Surrogate-model predictions

| Compound | Functional | Remark | Work of separation [J/m²] |
|---|---|---|---|
| tetragonal dizirconium silicide (101)/cubic NiMnSb(100) interface | ML-predicted r2SCAN+rVV10 | - | 3.54 |
| Cmcm Nb2B3(010) on P42/mnm Ti2N(110) | ML-predicted r2SCAN+rVV10 | - | 3.94 |
| stannite-type silver zinc tin sulfide (001)/cubic zinc sulfide (100) interface | ML-predicted r2SCAN+rVV10 | - | 1.18 |
| hexagonal technetium(10-10)/D8m pentatungsten trisilicide (110) interface | ML-predicted r2SCAN+rVV10 | - | 5.01 |
| Fm-3m Ag(100) on R-3m Pt3Te4(0001) | ML-predicted r2SCAN+rVV10 | - | 1.15 |
| trigonal silicon ditelluride (0001)/monoclinic bismuth dioxide (111) interface | ML-predicted r2SCAN+rVV10 | this method failed a lab check: work of separation | 1.2 |
| α-Al(110)/rhombohedral RbLaSe2(10-14) interface | ML-predicted r2SCAN+rVV10 | this method failed a lab check: work of separation | 0.5 |
| hexagonal cadmium selenide (0001)A/cubic magnesium stannide (111) interface | ML-predicted r2SCAN+rVV10 | - | 0.82 |
| rhombohedral La2GeI2(0001)/trigonal AgScSe2(0001) interface | ML-predicted r2SCAN+rVV10 | - | 0.46 |
| monoclinic Nb2Se3(10-1)/hexagonal palladium monotelluride (10-10) interface | ML-predicted r2SCAN+rVV10 | - | 0.46 |
| Pt(111) on B-ended HfB2(0001) (aluminium diboride structure) | ML-predicted r2SCAN+rVV10 | this method has passed no lab check, and failed one on pairs that react | 4.52 |
| cubic scandium trialuminide (111)/tetragonal lead chlorofluoride (001) interface | ML-predicted r2SCAN+rVV10 | this method failed a lab check: work of separation | 0.47 |
| Fm-3m SrSe(100) on P4/nmm LaCuOS(001) | ML-predicted r2SCAN+rVV10 | - | 0.91 |
| Sr-terminated strontium molybdate(IV) (001) covered by CuAu(101) | ML-predicted r2SCAN+rVV10 | this method has passed no lab check, and failed one on pairs that react | 1.35 |
| tetragonal Pd4Se(100)/rhombohedral zinc metatitanate (0001) interface | ML-predicted r2SCAN+rVV10 | this method failed a lab check: work of separation | 1.42 |
| orthorhombic molybdenum digermanide (101)/monoclinic tantalum trisulfide (10-2) interface | ML-predicted r2SCAN+rVV10 | - | 1.29 |